Fm-3m Co2MnGa(110) on Fd-3m C(110) by ML-r2SCAN+rVV10 with HSE06 band edges (remark: this method failed a lab check) -> n-type SBH 4.25 eV
I4/mcm V5Si3(101) on 6H SiC(10-10) by ML-r2SCAN+rVV10 with HSE06 band edges (remark: this method failed a lab check) -> n-type SBH 1.36 eV
Fd-3m ZrW2(111) contact to R-3m N2Se3(0001) by ML-r2SCAN+rVV10 with HSE06 band edges (remark: this method failed a lab check) -> n-type SBH 0.27 eV
Fm-3m LaS(100) on R-3m La2GeI2(0001) by ML-r2SCAN+rVV10 with HSE06 band edges (remark: this method failed a lab check) -> n-type SBH -0.15 eV
P-6m2 WC(10-10) contact to I4/mmm Bi2O2Se(101), fit 2 by ML-r2SCAN+rVV10 with HSE06 band edges (remark: this method failed a lab check) -> n-type SBH 0.38 eV
Pnma TiSi(210) contact to I4/mmm CaO2(001) by ML-r2SCAN+rVV10 with HSE06 band edges (remark: this method failed a lab check) -> n-type SBH 3.11 eV
P63/m Nb3S4(10-10) contact to P63mc Al4GeC4(10-10) by ML-r2SCAN+rVV10 with HSE06 band edges (remark: this method failed a lab check) -> n-type SBH 0.61 eV
Fm-3m ScSe(100) contact to P-1 HfZrO4(101) [baddeleyite (-101)] by ML-r2SCAN+rVV10 with HSE06 band edges (remark: this method failed a lab check) -> n-type SBH 0.65 eV
P63/mmc Pt2B(0001) contact to Pnma YF3(010) by ML-r2SCAN+rVV10 with HSE06 band edges (remark: this method failed a lab check) -> n-type SBH 4.26 eV
P4/mmm FePt(001) contact to I-42m Cu2CdGeTe4(001) by ML-r2SCAN+rVV10 with HSE06 band edges (remark: this method failed a lab check) -> n-type SBH 0.29 eV
Pnma TiSi(110) on Cmce LaOS(110) by ML-r2SCAN+rVV10 with HSE06 band edges (remark: this method failed a lab check) -> n-type SBH 1.54 eV
P63/mmc Ti2InN(0001) on Cc Cu2SiS3(010) by ML-r2SCAN+rVV10 with HSE06 band edges (remark: this method failed a lab check) -> n-type SBH 1.10 eV
Pnma Ir2Si(010) contact to P63/mmc SrIn2P2(0001) by ML-r2SCAN+rVV10 with HSE06 band edges (remark: this method failed a lab check) -> n-type SBH 0.87 eV
P4/mmm MnIr(110) contact to Cc Cu2SiS3(010) by ML-r2SCAN+rVV10 with HSE06 band edges (remark: this method failed a lab check) -> n-type SBH 1.47 eV
P63/mmc Re(10-10) on I-4 ZnIn2Te4(001), fit 2 by ML-r2SCAN+rVV10 with HSE06 band edges (remark: this method failed a lab check) -> n-type SBH 0.77 eV
P-3m1 Sb2Te(0001) on R-3c NaNO3(10-14), fit 2 by ML-r2SCAN+rVV10 with HSE06 band edges (remark: this method failed a lab check) -> n-type SBH 1.46 eV
P4/mmm CuAu(101) on R-3m CdCN2(01-12) by ML-r2SCAN+rVV10 with HSE06 band edges (remark: this method failed a lab check) -> n-type SBH 2.24 eV
Fm-3m YH2(110) contact to Fd-3m ZnGa2O4(100) by ML-r2SCAN+rVV10 with HSE06 band edges (remark: this method failed a lab check) -> n-type SBH 0.35 eV
R-3m LiPb(01-12) contact to P4/nmm PbBrF(001) by ML-r2SCAN+rVV10 with HSE06 band edges (remark: this method failed a lab check) -> n-type SBH -0.08 eV
C2/c Pd5B2(100) contact to Fm-3m SrO(100) by ML-r2SCAN+rVV10 with HSE06 band edges (remark: this method failed a lab check) -> n-type SBH 2.09 eV
Fd-3m PrMg2(111) contact to F-43m CdS(110) by ML-r2SCAN+rVV10 with HSE06 band edges (remark: this method failed a lab check; 4f levels left out) -> n-type SBH -0.08 eV
I4/mmm In(110) on P63/mmc YCuO2(10-10) by ML-r2SCAN+rVV10 with HSE06 band edges (remark: this method failed a lab check) -> n-type SBH 1.68 eV
P63/mmc Ti(10-10) contact to I4122 CdAs2(110) by ML-r2SCAN+rVV10 with HSE06 band edges (remark: this method failed a lab check) -> n-type SBH 0.13 eV
I4/mcm CoSn2(110) contact to R-3m CuAlO2(01-12) by ML-r2SCAN+rVV10 with HSE06 band edges (remark: this method failed a lab check) -> n-type SBH 1.58 eV